# Learned estimates of DFT results for known or invented materials

CuZn(110) on SrHfO3(001) (orthorhombic perovskite structure) by ML-r²SCAN+rVV10 (remark: this method failed a lab check) -> work of separation (WoS) 1.12 J/m2
RuAl(110) on SrMoO3(110) (cubic perovskite structure) by ML-r²SCAN+rVV10 (remark: this method failed a lab check) -> work of separation (WoS) 2.21 J/m2
Bi(0001) on a litharge-type PbO(001) substrate by ML-r²SCAN+rVV10 (remark: this method failed a lab check) -> work of separation (WoS) 0.28 J/m2
Cu(001) on TiSi2(111) (C49 structure) by ML-r²SCAN+rVV10 (remark: this method failed a lab check) -> work of separation (WoS) 2.85 J/m2